Surrogate-model predictions

1. 4H-carborundum, defect pair of a Cr-for-Si substitution and the O interstitial: ML-predicted HSE binding energy E_b (p-type limit, E_F = E_v, isolated defects minus complex) 0.78 eV
2. beta-gallium sesquioxide, defect pair of a Ca-for-Ga substitution and a Cu-for-Ga substitution: surrogate HSE binding energy E_b (neutral defects, isolated defects minus complex) 0.66 eV
3. monoclinic indium gallium zinc oxide (space group P2/m, No. 10), defect pair of a B-for-Ga substitution and an Y-for-Ga substitution, ordered alloy structure: ML-predicted HSE binding energy E_b (p-type limit, E_F = E_v, isolated defects minus complex) 0.47 eV
4. orthorhombic hafnium(IV) oxide (space group Pca2_1, No. 29), defect pair of a Mg-for-Hf substitution and a Te-for-O substitution: ML-predicted HSE binding energy E_b (neutral defects, isolated defects minus complex) 3.68 eV
5. wurtzite GaN (space group P63mc), In on Ga's site next to a vacancy of N: ML-predicted HSE binding energy E_b (neutral defects, isolated defects minus complex) 0.75 eV
6. alpha-quartz silicon(IV) oxide, defect pair of an Y-for-Si substitution and the H interstitial: ML-estimated HSE binding energy E_b ((Y_Si-H_i)⁻² formed from Y_Si⁻¹ + H_i⁻¹, isolated defects minus complex) -0.48 eV
7. hexagonal boron nitride, defect pair of a C-for-B substitution and a Ge-for-B substitution: ML-HSE binding energy E_b (p-type limit, E_F = E_v, isolated defects minus complex) -0.84 eV
8. sapphire (aluminum(III) oxide), defect pair of a Cu-for-Al substitution and a Fe-for-Al substitution: surrogate HSE binding energy E_b (p-type limit, E_F = E_v, isolated defects minus complex) -0.59 eV
9. monoclinic ZrO2 (space group P21/c), Sr on Zr's site next to interstitial Zr: surrogate HSE binding energy E_b (n-type limit, E_F = E_c, isolated defects minus complex) 0.24 eV
10. wurtzite aluminium nitride, defect pair of a Si-for-Al substitution and the Cl interstitial: ML-estimated HSE binding energy E_b ((Si_Al-Cl_i)⁻² formed from Si_Al⁻¹ + Cl_i⁻¹, isolated defects minus complex) 0.87 eV
11. zincblende gallium monoarsenide (space group F-43m, No. 216), defect pair of a Cu-for-Ga substitution and a Sr-for-Ga substitution: ML-HSE binding energy E_b ((Cu_Ga-Sr_Ga)⁺¹ formed from Cu_Ga⁰ + Sr_Ga⁺¹, isolated defects minus complex) 0.56 eV
12. zinc-blende InP (space group F-43m), Hf on In's site next to S on P's site: estimated HSE binding energy E_b (n-type limit, E_F = E_c, isolated defects minus complex) -0.35 eV